Estimated by a model fitted to DFT

quartz-type GeO2, diffusing Mo interstitials carrying total charge +2 by ML-predicted r2SCAN -> migration barrier 1.34 eV
diamond-cubic Ge, first-neighbour pair formed by Be at an interstitial site and P occupying one Ge site by ML-estimated HSE06 -> binding energy at E_F = mid-gap 0.44 eV
2H-WSe2 (P63/mmc), complex of substitutional O on the Se sublattice and Ta substituting for W by surrogate HSE06 -> neutral complex dissociation energy 0.34 eV
β-Si3N4, nearest-neighbor pair of gallium replacing a nitrogen atom and carbon on the nitrogen site by ML-HSE06 -> binding energy when E_F lies at the conduction band's bottom -0.68 eV